Approximate values from a learned model for real and hypothetical materials:

[ML-DFT-HSE06] C13H13Br3O3 (space group P-1): electronic permittivity = 2.86
[ML-DFT-HSE06] CaZn2Cd3Se2S4 (space group Pna21): electronic permittivity = 5.04
[ML-r²SCAN and r²SCAN+rVV10] Ca7ScTi2AsO15 (space group P63/mmc): electronic permittivity = 3.66
[ML-DFT-r2SCAN] TlAsS2 (space group Pbcn): electronic permittivity = 7.80
[ML-DFT-r2SCAN] Sn3(SbO4)F3 (space group R3): electronic permittivity = 3.73
[ML-DFT-r2SCAN] Ca4GdDySb2O12 (space group P-1): electronic permittivity = 3.82
[ML-DFT-HSE06] CaAl2Se4 (space group Pnma): electronic permittivity = 5.72
[ML-DFT-HSE06] TaMoNF13 (space group P-1): electronic permittivity = 2.15
[ML-r²SCAN and r²SCAN+rVV10] Au2SiSe3 (space group P21/c): electronic permittivity = 7.12
[ML-HSE06+D3] ordered Mg0.5Cd0.5Te (space group I-42d): electronic permittivity = 5.88
[ML-DFT-r2SCAN] Na3Y3US8 (space group P2): electronic permittivity by r2SCAN = 4.93
[ML-DFT-r2SCAN] Sr2HfPtSe6 (space group P21/c): electronic permittivity = 10.9
[ML-DFT-r2SCAN] Li9Ta2Ti6Br4O23 (space group P1): electronic permittivity by r2SCAN = 4.81
[ML-HSEsol] HgZnSeS (space group R3m): electronic permittivity = 7.15
[ML-DFT-r2SCAN] lithium hexafluorostannate (Li2SnF6) (space group P42/mnm): electronic permittivity = 2.10
[ML-DFT-r2SCAN] Bi3InSe6 (space group P42/mnm): electronic permittivity by r2SCAN = 14.7
[ML-HSE06, on the structure from r²SCANh] PdBi2O5 (space group Cmcm): electronic permittivity in HSE06 = 7.62
[ML-DFT-HSE06] RbAuS2 (space group Cmcm): electronic permittivity = 4.57
[ML-DFT-HSE06] Ba6InBiN5Cl3 (space group P1): electronic permittivity = 4.69
[ML-DFT-HSE06] NaCaMnO4 (space group Pnma): electronic permittivity = 3.22
[ML-DFT-r2SCAN] Sr4In2Cu2SiTe4P2 (space group P-1): electronic permittivity = 9.2
[ML-DFT-HSE06] SrLi12Zr10S27 (space group Pnma): electronic permittivity = 6.20
[ML-DFT-HSE06] zinc indate (ZnIn2O4) (space group Fd-3m): electronic permittivity = 3.87
[ML-r²SCAN and r²SCAN+rVV10] PdTiO3 (space group C2/m): electronic permittivity = 6.95